{"compound": "tetragonal InMo3Nb4", "space_group": "P4/mmm", "method": "ML-DFT (r2SCAN)", "density [g/cm³]": 9}
{"compound": "Al4C3", "space_group": "P-3m1", "system": "at 300 K", "method": "ML-DFT (r2SCAN)", "% of heat-carrying phonon scattering from 4ph processes": 3.7}